Estimates for ideal, clean interfaces

SrMg2N2 (0001) on BeSe (110) / ML-predicted r²SCAN+rVV10 / work of separation 0.43 J/m²
Ni3N (0001) on SnTe (111) / ML-predicted r²SCAN+rVV10 (remark: this method failed a lab check: work of separation) / work of separation 1.73 J/m²
Hf5Te4 (100) on CaCN2 (01-12) / ML-predicted r²SCAN+rVV10 (remark: this method failed a lab check: work of separation) / work of separation 0.74 J/m²
RbCl (110) on Pr2O2Se (01-11) / ML-predicted r²SCAN+rVV10 / work of separation 0.36 J/m²
Cu (110) on PdCu3 (110) / ML-predicted r²SCAN+rVV10 / work of separation 4.29 J/m²
WC (10-10) on BaWO4 (001) / ML-predicted r²SCAN+rVV10 (remark: this method failed a lab check: work of separation) / work of separation 0.5 J/m²
Li2Te (111) on NaF (100) / ML-predicted r²SCAN+rVV10 / work of separation 0.39 J/m²
CuPd(110) on Zr-ended Zr2SnC(0001) (211 MAX structure) / ML-predicted r²SCAN+rVV10 (remark: this method has passed no lab check, and failed one on pairs that react) / work of separation 4.41 J/m²
Au (100) on RbNdO2 (10-14) / ML-predicted r²SCAN+rVV10 (remark: this method failed a lab check: work of separation) / work of separation 0.94 J/m²
Ni(111) on Sc2Si2O7(110) (thortveitite structure) / ML-predicted r²SCAN+rVV10 (remark: this method failed a lab check: a work of adhesion's change between two substrates) / work of separation 1.06 J/m²
R-3m SrSn2As2(0001) on P-3m1 TiTe2(0001) / ML-predicted r²SCAN+rVV10 / work of separation 0.37 J/m²
MgTe (10-10) on t-HfO2 (001) / ML-predicted r²SCAN+rVV10 / work of separation 0.69 J/m²
P21/c Pd7Se2(001) on Pna21 ZnGeN2(010) / ML-predicted r²SCAN+rVV10 (remark: this method failed a lab check: work of separation) / work of separation 1.74 J/m²
WB (001) on hexagonal La (0001) / ML-predicted r²SCAN+rVV10 / work of separation 3.27 J/m²
P63/mmc Os(10-10) on R-3m NaYS2(0001) / ML-predicted r²SCAN+rVV10 (remark: this method failed a lab check: work of separation) / work of separation 0.57 J/m²
Ca2SnO4 (010) on SnNb2O6 (100) / ML-predicted r²SCAN+rVV10 / work of separation 1.28 J/m²